Surrogate-model predictions

Task: estimate the ML-predicted r2SCAN+rVV10 result for P-3m1 Sc2C(0001) on Fm-3m BaF2(111) (remark: this method failed a lab check: work of separation).
Answer: work of interfacial separation 0.92 J m-2